Properties predicted by machine learning for possibly hypothetical materials (not first-principles results)

We ran ML-DFT-r2SCAN on non-crystalline Bi22S41Se13Te24 (remark: a learned potential made the glass) and found that its zero-frequency dielectric constant is 24. When Rb3Y3HfTe8 [R-3m, No. 166] is calculated with ML-r²SCAN+rVV10, the estimated band gap is 1.1 eV. We ran ML-DFT-r2SCAN on Er6Co2Ni6Bi8P [P-3m1, No. 164] and found that its modulus of rigidity (G) is 46 GPa. When amorphous Zn36Te64 is calculated with ML-r²SCAN+D3 (remark: a learned potential made the glass), the ΔEf is -0.3 eV/atom.